* orthorhombic NaMg$_3$Ge$_2$ (space group Pnma, #62): ML-r²SCAN plasma frequency 2.7 eV